# A fitted model's guesses for known or invented materials

Compound & Symmetry & Case & Method & Remark & Result \\
\hline
Ba2Pt2Si & C2/c & Si and Pt on each other's sites, charge: 0 & ML-r²SCAN & - & energy to exchange two nearby atoms 1.5 eV \\
(0001)-oriented Cr$_{4}$SbSe$_{8}$ surface & R$\bar{3}$m, No. 166 & - & ML-r²SCAN & - & work function 4.7 eV \\
a-Si$_{0.52}$La$_{0.48}$O$_{0.83}$N$_{0.62}$ & - & - & ML-r²SCAN & a learned potential made the glass & static dielectric constant 17 \\
C8H20BN3 & P-1 & - & ML-r2SCAN+rVV10 & - & hole mass 7 m_e \\
NaCd6In5As4S8 & R3m & - & ML-r2SCAN+rVV10 & - & shear modulus 19 GPa \\
Pr3SmSc4O12 & Cc & - & ML-r²SCAN & - & bulk modulus 167 GPa \\
Mg3TiSe5 & P-4m2 & Ti migration by the vacancy mechanism, charge: 1, path: the easiest & ML-r2SCAN+rVV10 on a learned potential's paths & - & migration barrier 1.1 eV \\
a-Ga$_{0.53}$Al$_{0.47}$O$_{0.77}$N$_{0.49}$ & - & - & ML-r²SCAN & a learned potential made the glass & formation energy -2.0 eV/atom \\
Li$_{3}$BO$_{3}$ & P2$_{1}$/c, No. 14 & at a temperature of 300 K & ML-r²SCAN & - & isotopically pure lattice thermal conductivity 7 W/(m K) \\
lithium zinc antimonide Li$_{2}$ZnSb & F$\bar{4}$3m, No. 216 & - & ML-HSE06 & - & predicted band gap 0.0 eV \\
crystalline Nb$_{3}$TaC$_{4}$/amorphous Al$_{2}$O$_{3}$ stack & - & - & ML-r²SCAN & a learned potential made the glass; this method failed a lab check & effective work function 4.0 eV \\
a-SnO$_{2}$-In$_{2}$O$_{3}$-Al$_{2}$O$_{3}$-ZnO (22.8 mol% In$_{2}$O$_{3}$, 17.4 mol% ZnO and 11.4 mol% Al$_{2}$O$_{3}$, balance SnO$_{2}$) & - & - & ML-r²SCAN & a learned potential made the glass & static dielectric constant 14 \\
a-B$_{2}$O$_{3}$-TiO$_{2}$-SiO$_{2}$ (24.2 mol% TiO$_{2}$ and 24.2 mol% SiO$_{2}$, balance B$_{2}$O$_{3}$) & - & - & ML-r2SCAN with HSE06's shift & a learned potential made the glass; this method failed a lab check & predicted Tauc gap 5.0 eV \\
rhodium vanadium oxide Rh$_{2}$VO$_{4}$ & C222, No. 21 & hydrogen at an interstitial site ($\mathrm{H_{i}}$) & ML-DD-RSH-CAM & further charges may be stable & transition level above valence band (0/-1) 1.7 eV \\
Hf$_{3}$Zr$_{2}$Ni$_{3}$Ge$_{4}$Pd$_{2}$ & C2, No. 5 & - & ML-HSE06 & - & predicted band gap 0.6 eV \\
Ga3MoO6 & Ia-3 & - & ML-r²SCAN & - & bulk modulus 210 GPa \\
W(110) bonded to Na$_{2}$O(111) & - & - & ML-r2SCAN+rVV10 with HSE06 band edges & - & electron barrier 2.5 eV \\
yttrium ruthenium rhodium silicide YRuRhSi$_{2}$ & I$\bar{4}$m2, No. 119 & - & ML-r²SCAN & - & predicted band gap 0.0 eV \\
Sc8RuCu2 & P4/mnc & - & ML-r²SCAN & - & predicted band gap 0.0 eV \\
manganese sulfide Mn$_{5}$S$_{6}$ & C2/m, No. 12 & (20$\bar{1}$) face & ML-RPBE & - & adsorption energy of H by RPBE 0.3 eV \\
amorphous As20Si26Te39Se15 & - & - & ML-r2SCAN+rVV10 & a learned potential made the glass & density 4.3 g/cm³ \\
Ba$_{3}$Cr$_{2}$SeO$_{9}$ & P6$_{3}$/mmc, No. 194 & at a temperature of 300 K & ML-r2SCAN+U & - & isotopically pure lattice thermal conductivity 4 W/(m K) \\
La$_{10}$Al$_{5}$In$_{2}$Ga$_{4}$Sb$_{3}$ & P$\bar{1}$, No. 2 & - & ML-r²SCAN & - & plasma frequency 1.7 eV \\
Al4Te3S & P63mc & - & ML-r2SCAN+rVV10 & - & bulk modulus 27 GPa \\
CuZn(110) bonded to MoO$_{2}$(100) & - & - & ML-r2SCAN+rVV10 & this method failed a lab check & work of separation 1.3 J/m² \\
TiTcIrGe & F-43m & - & ML-r²SCAN & - & mean electron effective mass 0.6 electron masses \\
magnesium chromium oxide MgCrO$_{4}$ & P2$_{1}$/c, No. 14 & - & ML-r²SCAN & - & predicted band gap 2.7 eV \\
(11$\bar{1}$)-oriented CsMnF$_{4}$·H$_{2}$O surface & C2/c, No. 15 & from the bulk band edges & ML-HSE06 & - & ionization potential 6.9 eV \\
amorphous Sc$_{2}$Ti$_{2}$O$_{7}$/monolayer WSe$_{2}$ & - & - & ML-r2SCAN with hybrid band edges & a learned potential made the glass; this method failed a lab check & electron barrier 0.5 eV \\
a-Al$_{0.75}$Si$_{0.18}$Hf$_{0.07}$O$_{0.65}$N$_{0.65}$ & - & - & ML-r2SCAN+rVV10 & a learned potential made the glass & formation energy -2.2 eV/atom \\
Ga3B2P5 & F-43m & - & ML-r2SCAN+rVV10 & - & mean linear thermal expansion at 300 K 5 ppm/K \\
strontium aluminum sulfide SrAl$_{2}$S$_{4}$ & Fddd, No. 70 & phosphorus at an interstitial site ($\mathrm{P_{i}}$), at the chemical potential limit most favorable to the defect & ML-r2SCAN with HSE06 band edges & further charges may be stable & formation energy with Fermi level in mid gap 2.5 eV \\